ML-r²SCAN+rVV10 predicts that Pm-3m NdCd(110) on P-31m SrSb2O6(11-20) (remark: this method failed a lab check) has a separation work of 3.6 J m-2.

ML-r²SCAN+rVV10 predicts that Pn-3m SiC2N4(110) on I-42m Cu2CdSnS4(001) (remark: this method failed a lab check) has a separation work of 0.2 J m-2.

ML-r²SCAN+rVV10 predicts that P63/mmc WS2(0001) on P-3m1 Hf2N2S(0001) (remark: this method failed a lab check) has a separation work of 0.4 J m-2.

ML-r²SCAN+rVV10 predicts that InP(110) grown on SrZnF4(001) (remark: this method failed a lab check) has a separation work of 0.7 J m-2.

ML-r²SCAN+rVV10 predicts that NdTe(100) grown on Ag3Sn(100) (remark: this method failed a lab check) has a separation work of 1.2 J m-2.

ML-r²SCAN+rVV10 gives ScNi2(110) grown on BAs(110) (remark: this method failed a lab check) a separation work of 3.0 J m-2.

ML-r²SCAN+rVV10 gives Y3Ge4(001) grown on GeS(100) (remark: this method failed a lab check) a separation work of 1.1 J m-2.

ML-r²SCAN+rVV10 predicts that ZrSiSe(001) grown on Fe2B(211) (remark: this method failed a lab check) has a separation work of 1.2 J m-2.

ML-r²SCAN+rVV10 gives Pnma MoGe2(101) on P42/mnm ZnSb2O6(100) (remark: this method failed a lab check) a separation work of 2.2 J m-2.

ML-r²SCAN+rVV10 gives CeO2(110) grown on ScAlO3(001) (remark: this method failed a lab check) a separation work of 1.5 J m-2.

ML-r²SCAN+rVV10 predicts that BiOF(001) grown on CuInTe2(110) (remark: this method failed a lab check) has a separation work of 0.3 J m-2.

ML-r²SCAN+rVV10 predicts that Cmc21 BaMgF4(010) on I4/mcm SrS2(100) (remark: this method failed a lab check) has a separation work of 0.6 J m-2.

ML-r²SCAN+rVV10 gives P21/m HfSe3(10-1) on I-4 ZnGa2Te4(001), fit 2 (remark: this method failed a lab check) a separation work of 0.5 J m-2.

ML-r²SCAN+rVV10 gives TbMg(111) grown on SrF2(111) (remark: this method failed a lab check) a separation work of 0.7 J m-2.

ML-r²SCAN+rVV10 gives Pm-3m NiAl(110) on P-1 Ca2V2O7(001) (remark: this method failed a lab check) a separation work of 0.9 J m-2.

ML-r²SCAN+rVV10 predicts that Cmc21 BaMgF4(010) on P21/c Sr2B2O5(101), fit 3 (remark: this method failed a lab check) has a separation work of 0.8 J m-2.